Surrogate-model predictions

{"formula": "perovskite YScO3(100)/orthorhombic Bi2SiO5(110)", "xc": "ML-predicted r²SCAN+rVV10", "interface separation energy [J m-2]": 1.29}
{"formula": "L21 Co2FeAl(110)/trigonal CaI2(0001)", "xc": "ML-predicted r²SCAN+rVV10", "remark": "this method failed a lab check: work of separation", "interface separation energy [J m-2]": 0.25}
{"formula": "cubic TiRu(110)/orthorhombic HfSi(110)", "xc": "ML-predicted r²SCAN+rVV10", "interface separation energy [J m-2]": 3.58}
{"formula": "monoclinic XeF4(10-2)/cubic CsPbCl3(100)", "xc": "ML-predicted r²SCAN+rVV10", "interface separation energy [J m-2]": 0.55}
{"formula": "MAX-phase Ti2AlN(10-10)/hexagonal MoSe2(0001)", "xc": "ML-predicted r²SCAN+rVV10", "remark": "this method failed a lab check: work of separation", "interface separation energy [J m-2]": 0.66}
{"formula": "hexagonal MnSb(10-10)/cubic V3Sb(110)", "xc": "ML-predicted r²SCAN+rVV10", "interface separation energy [J m-2]": 3.63}
{"formula": "α-Ti3AlC2(0001)/hexagonal AlN(0001)B", "xc": "ML-predicted r²SCAN+rVV10", "remark": "this method failed a lab check: work of separation", "interface separation energy [J m-2]": 4.7}
{"formula": "WC-type MoP(0001)/cubic YbHg(111)", "xc": "ML-predicted r²SCAN+rVV10", "interface separation energy [J m-2]": 2.91}
{"formula": "C2/m Nb6C5(11-1) on Fd-3m HfW2(111)", "xc": "ML-predicted r²SCAN+rVV10", "interface separation energy [J m-2]": 4.45}
{"formula": "P42/nmc ZrO2(001) on R-3m BaTiF6(11-20)", "xc": "ML-predicted r²SCAN+rVV10", "interface separation energy [J m-2]": 0.82}
{"formula": "L21 Co2MnAl(100)/monoclinic CuAl(001)", "xc": "ML-predicted r²SCAN+rVV10", "interface separation energy [J m-2]": 4.08}
{"formula": "antiperovskite Ti3InN(100)/tetragonal V8N(110)", "xc": "ML-predicted r²SCAN+rVV10", "interface separation energy [J m-2]": 4.64}
{"formula": "orthorhombic YGe3(010)/monoclinic HfSe3(001)", "xc": "ML-predicted r²SCAN+rVV10", "remark": "this method failed a lab check: work of separation", "interface separation energy [J m-2]": 2.15}
{"formula": "tetragonal CuGaSe2(101)/cubic ZnSe(110)", "xc": "ML-predicted r²SCAN+rVV10", "interface separation energy [J m-2]": 0.34}
{"formula": "W(110) on a Mo-terminated rhombohedral MoB2-structured MoB2(0001) substrate", "xc": "ML-predicted r²SCAN+rVV10", "remark": "this method has passed no lab check, and failed one on pairs that react", "work of interfacial separation per unit area [J m-2]": 6.25}
{"formula": "tetragonal Ir3Si(001)/cubic BeSe(100)", "xc": "ML-predicted r²SCAN+rVV10", "remark": "this method failed a lab check: work of separation", "interface separation energy [J m-2]": 2.26}
{"formula": "Sr(001) on TiAl-ended Ti3AlN(111) (antiperovskite structure)", "xc": "ML-predicted r²SCAN+rVV10", "remark": "this method has passed no lab check, and failed one on pairs that react", "work of interfacial separation per unit area [J m-2]": 1.63}
{"formula": "tetragonal Hf2Si(001)/rutile IrO2(110)", "xc": "ML-predicted r²SCAN+rVV10", "interface separation energy [J m-2]": 5.77}
{"formula": "hexagonal Be(0001)/tetragonal Ti4O5(100)", "xc": "ML-predicted r²SCAN+rVV10", "interface separation energy [J m-2]": 2.56}
{"formula": "rock-salt HoAs(100)/half-Heusler NbFeSb(100)", "xc": "ML-predicted r²SCAN+rVV10", "remark": "this method failed a lab check: work of separation", "interface separation energy [J m-2]": 2.17}
{"formula": "trigonal Ti2O(10-10)/anti-Ruddlesden–Popper Ca4Bi2O(001)", "xc": "ML-predicted r²SCAN+rVV10", "remark": "this method failed a lab check: work of separation", "interface separation energy [J m-2]": 1.85}
{"formula": "hexagonal LaZn5(0001)/rhombohedral Sb2Te2Se(0001)", "xc": "ML-predicted r²SCAN+rVV10", "remark": "this method failed a lab check: work of separation", "interface separation energy [J m-2]": 1.11}
{"formula": "orthorhombic ZrSi(010)/C15 ZrW2(100)", "xc": "ML-predicted r²SCAN+rVV10", "interface separation energy [J m-2]": 4.45}
{"formula": "orthorhombic ZrSi(001)/loellingite FeAs2(010)", "xc": "ML-predicted r²SCAN+rVV10", "remark": "this method failed a lab check: work of separation", "interface separation energy [J m-2]": 1.89}